formula	symmetry	functional	onset of direct absorption at 10 per μm [eV]
NpS2Cl2	C2/m	ML-r2SCAN+rVV10 shifted to the HSE06 gap	2.44
MnTaF6	Fm-3m	ML-r2SCAN+U shifted to the HSE06 gap	6.15
CaAl2N2	R-3m	ML-r2SCAN shifted to the HSE06 gap	3.36
Sr5Ti2N6	P-1	ML-r2SCAN shifted to the HSE06 gap	3.43
KRh(CO3)(OH)2	Cmcm	ML-r2SCAN shifted to the HSE06 gap	4.19
KHF2	I4/mcm	ML-r2SCAN shifted to the HSE06 gap	10.28
LuBi3O6	Cm	ML-r2SCAN+U shifted to the HSE06 gap	3.85
Cs2TiO2Se	P-1	ML-r2SCAN+rVV10 shifted to the HSE06 gap	4.16